Approximate values from a learned model for known or invented materials (not first-principles results).

Compound & Space group & Theory & Polaron effective mass m*$_p$ (electron) [m_e] \\
\hline
Rb$_2$Si$_4$O$_9$ & No. 176 & ML-DFT (r2SCAN) & 0.78 \\
Sr$_3$HfTi$_2$O$_9$ & No. 164 & ML-DFT (r2SCAN) & 1.28 \\
Cd$_2$Ru$_4$S$_5$O$_5$ & No. 155 & ML-DFT (r2SCAN) & 2.32 \\
Ca$_2$Al(CO$_3$)F$_5$ & No. 14 & ML-DFT (r2SCAN) & 1.95 \\
red lead & No. 135 & ML-DFT (r2SCAN) & 0.46 \\
Rb2Sr2(CO3)3 & R3 & ML-DFT (r2SCAN) & 1.61 \\
Sn$_2$SiO$_6$ & No. 15 & ML-DFT (r2SCAN) & 0.55 \\
AgCuSc$_2$O$_4$ & No. 187 & ML-DFT (r2SCAN) & 1.30 \\
BaZrTiO$_5$ & No. 15 & ML-DFT (r2SCAN) & 3.17 \\
SrMg$_2$Se$_3$ & No. 164 & ML-r2SCAN+rVV10 and r2SCAN & 0.52 \\
BaAg$_2$PbSeS$_3$ & No. 1 & ML-r2SCAN+rVV10 and r2SCAN & 0.375 \\
Ca$_2$Si$_3$O$_8$ & No. 186 & ML-DFT (r2SCAN) & 0.83 \\
Ti$_2$N$_2$S & No. 194 & ML-DFT (r2SCAN) & 0.54 \\
RaBiO(AsO4) & P-1 & ML-DFT (r2SCAN) & 1.88 \\
AgAlSiSe$_4$ & No. 82 & ML-r2SCAN+rVV10 and r2SCAN & 0.259 \\
Sr2Hg2As2O & P1 & ML-DFT (r2SCAN) & 0.201 \\
BaAgNbS$_4$ & No. 11 & ML-r2SCAN+rVV10 and r2SCAN & 3.00 \\
Ca2BiNbO6 & C2/m & ML-DFT (r2SCAN) & 1.32 \\
CuInCl4 & I-4 & ML-r2SCAN+rVV10 and r2SCAN & 0.68 \\
Sr2NCl & R-3m & ML-r2SCAN+rVV10 and r2SCAN & 0.83 \\
BaGa2Se4 & I422 & ML-r2SCAN+rVV10 and r2SCAN & 0.42 \\
YInAsO & No. 164 & ML-DFT (r2SCAN) & 0.56 \\
BeZnO2 & Pmn21 & ML-DFT (r2SCAN) & 0.47 \\
LiAlCr$_4$S$_8$ & No. 216 & ML-r2SCAN+rVV10 and r2SCAN & 0.52 \\